crystal, symmetry, case, method, remark, result
amorphous SiC3.35N0.65 (ρ = 2.820 g/cm³), -, -, ML-r2SCAN+rVV10, a learned potential made the glass, per-atom formation energy 0.3 eV atom⁻¹
"In0.375Ga0.625As0.8125Sb0.1875–Ga0.375In0.625As heterointerface, pseudomorphic on GaSb(001)", -, -, ML-HSE06 with spin–orbit coupling, this method failed a lab check, band offset CBM(In0.625Ga0.375As) − CBM(In0.375Ga0.625As0.8125Sb0.1875) -0.1 eV
amorphous silicon magnesium scandium oxide (Si0.69Mg0.16Sc0.15O1.765), -, -, an ML model of a learned potential, -, density 2.5 g/cm^3
Tm2O3/Si interface, -, -, ML-r2SCAN with hybrid band edges, a learned potential made the glass; this method failed a lab check; 4f levels left out, electron barrier height 1.6 eV
lanthanum lutetium scandium telluride LaLu2ScTe6, Cmc21, "vacant La site, in the growth that favours it most", ML-r2SCAN with HSE06 band edges, further charges may be stable, defect formation energy at mid-gap 1.1 eV
V2O5, Pnma, "interstitial O, in the growth that favours it most", ML-r2SCAN+rVV10 with HSE06 band edges, further charges may be stable, defect formation energy at mid-gap 1.7 eV
"amorphous SiAlON (24.4 at.% Si, 12 at.% Al, 57.2 at.% O and 6.4 at.% N)", -, -, ML-r²SCAN, a learned potential made the glass, estimated band gap (tail states included) 4.1 eV
AgFH6N6O4, Cmcm, -, ML-r2SCAN+rVV10, without LO-TO splitting, highest Γ-point phonon frequency 3511 1/cm